Approximate values from a learned model for materials that may not exist (not simulated directly).

Crystal, Method, Wad (unrelaxed) [J/m2]
single-layer PtS2 in contact with Ni(100), ML-r2SCAN+rVV10, 2.09